Sn4Sr (R-3m) / ML-DFT (r2SCAN) / predicted band gap: 0.00 eV
CrCo2N3 (Cmc21) / ML-DFT (r2SCAN) / predicted band gap: 0.00 eV